β-(Al0.625Ga0.375)2O3/β-In2Se3, (001) orientation, at the in-plane lattice constant of β-Al1.25Ga0.75O3 by an ML model of a dielectric-dependent hybrid + SOC (remark: this method failed a lab check) => valence-band edge of β-Al1.25Ga0.75O3 above that of β-In2Se3 -0.92 eV
AgTaO3/Sr0.5Pb0.5TiO3, (001) orientation, at the in-plane lattice constant of GdScO3 by an ML model of a dielectric-dependent hybrid + SOC (remark: this method failed a lab check) => valence-band edge of AgTaO3 above that of Sr0.5Pb0.5TiO3 -0.43 eV
SrZrO3/La0.5Y0.5ScO3, (001) orientation, at the in-plane lattice constant of LaAlO3 by an ML model of a dielectric-dependent hybrid + SOC (remark: this method failed a lab check) => valence-band edge of SrZrO3 above that of La0.5Y0.5ScO3 -0.52 eV
Ca0.5Pb0.5ZrO3/La0.5Bi0.5ScO3, (001) orientation, at the in-plane lattice constant of KSbO3 by an ML model of a dielectric-dependent hybrid + SOC (remark: this method failed a lab check) => valence-band edge of Ca0.5Pb0.5ZrO3 above that of La0.5Bi0.5ScO3 0.17 eV